ML-r²SCAN predicts that a neutral Se vacancy in Zr3Se4 (Cmmm) (Se-rich) has a ΔEf of 3.66 eV.
ML-r²SCAN predicts that the neutral P vacancy (Vac_P) in orthorhombic Mg9VNi3P9 (Pnma, #62) (in the phosphorus-rich limit) has a ΔEf of 1.95 eV.
ML-r²SCAN predicts that the neutral Pb vacancy (V_Pb) in orthorhombic Ca3Pb2O7 (Cmc2_1, #36) (in the lead-rich limit) has a ΔEf of 6.77 eV.
ML-r²SCAN predicts that a neutral N vacancy in Nb26Ta4Mo2Ti19N13 (P4/mmm) (N-rich) has a ΔEf of 3.50 eV.
ML-r2SCAN+rVV10 gives the neutral Tl vacancy (V_Tl) in hexagonal Tl3SnTe4 (P6_3mc, #186) (in the thallium-rich limit) a ΔEf of 0.98 eV.
ML-r²SCAN gives the neutral N vacancy (V_N) in trigonal RbTa2N3 (P-3m1, #164) (in the nitrogen-rich limit) a ΔEf of 2.90 eV.
ML-r²SCAN gives a neutral Al vacancy in Ho2B2Al (Immm) (Al-rich) a ΔEf of 2.22 eV.
ML-r2SCAN+rVV10 predicts that a neutral S vacancy in K2BaCeS4 (Imma) (S-rich) has a ΔEf of 2.86 eV.
ML-r²SCAN predicts that the neutral N vacancy (V_N) in monoclinic YMo2N3 (P2/m, #10) (in the nitrogen-rich limit) has a ΔEf of 1.72 eV.
ML-r²SCAN gives the neutral O vacancy (V_O) in monoclinic Sc2GeO5 (C2/c, #15) (in the oxygen-rich limit) a ΔEf of 4.14 eV.
ML-r²SCAN gives the neutral N vacancy (V_N) in tetragonal SrMg3GeN4 (I4_1/a, #88) (in the nitrogen-rich limit) a ΔEf of 3.22 eV.
ML-r²SCAN predicts that a neutral Mn vacancy in Mn7Ge9 (I4/mmm) (Mn-rich) has a ΔEf of 0.75 eV.
ML-r2SCAN+U predicts that the neutral O vacancy (Vac_O) in tetragonal Ag2BiNi2V3O12 (I4_1/acd, #142) (in the oxygen-rich limit) has a ΔEf of 4.10 eV.
ML-r2SCAN+U gives the neutral Sb vacancy (Vac_Sb) in triclinic Sb7(VO4)6 (P-1, #2) (in the antimony-rich limit) a ΔEf of 1.95 eV.
ML-r2SCAN+U gives a neutral O vacancy in Tl2Mn5Si5O16 (P1) (O-rich) a ΔEf of 4.87 eV.
ML-r²SCAN predicts that a neutral Ru vacancy in V2RuSi6 (Fddd) (Ru-rich) has a ΔEf of 3.45 eV.
ML-r²SCAN gives the neutral O vacancy (V_O) in trigonal SrHfTeO6 (P-31c, #163) (in the oxygen-rich limit) a ΔEf of 3.18 eV.
ML-r²SCAN predicts that a neutral B vacancy in Mg5In5B8 (I4/m) (B-rich) has a ΔEf of 1.44 eV.
ML-r²SCAN gives the neutral O vacancy (V_O) in orthorhombic GdWO3 (Pnma, #62) (in the oxygen-rich limit) a ΔEf of 5.50 eV.
ML-r²SCAN predicts that the neutral Sb vacancy (V_Sb) in tetragonal CaSb2O4 (P4_2/mbc, #135) (in the antimony-rich limit) has a ΔEf of 5.33 eV.
ML-r²SCAN gives a neutral Sn vacancy in Ti3InSn4W9 (P-3m1) (Sn-rich) a ΔEf of 2.15 eV.
ML-r2SCAN+rVV10 gives a neutral Te vacancy in NaTlCdTe2 (C2/m) (Te-rich) a ΔEf of 2.19 eV.
ML-r²SCAN gives the neutral O vacancy (V_O) in rhombohedral Na2GeTeO6 (R3, #146) (in the oxygen-rich limit) a ΔEf of 2.89 eV.
ML-r²SCAN predicts that the neutral Ni vacancy (V_Ni) in tetragonal Zn9FeCu9Ni (P4/mmm, #123) (in the nickel-rich limit) has a ΔEf of 0.78 eV.